amorphous Al16.7Y10.6Si10.6O62.1; ML-hybrid DFT (HSE06) (remark: a learned potential made the glass); predicted gap with tail states 5.55 eV
Ru host with Sb solute at T = 850 K; ML-DFT (r2SCAN); free energy of segregation to grain boundaries -0.76 eV
(001)-oriented C16H17BrClNO2 surface (P-1, No. 2); ML-DFT (r2SCAN); ionization energy 5.45 eV
Zr6FeAl2/AlGaN2 (0001); ML-r²SCAN with HSE06 band edges (remark: this method failed a lab check); electron barrier 1.00 eV
crystalline Ta3NbC4 on amorphous HfO2 with 4.5 O/nm² between them; ML-DFT (r2SCAN) (remark: a learned potential made the glass; this method failed a lab check); effective work function 4.03 eV
AlO(OH) (I4/m), interstitial Be; an ML model of the study of a defect (r²SCAN, against HSE06's band edges, with one trapped carrier's self-interaction removed) (remark: further charges may be stable); defect's formation energy in mid-gap, under the growth that favours it 3.86 eV
amorphous Al12.4Zr12Hf11O64.6; ML-r²SCAN+rVV10 (remark: a learned potential made the glass); Young's modulus 147 GPa
tin tetrachloride (P21/c, No. 14), interstitial hydrogen atom, optimal growth conditions for forming the defect; ML-r²SCAN+rVV10 with HSE06 band edges (remark: further charges may be stable); formation energy with Fermi level in mid gap 0.98 eV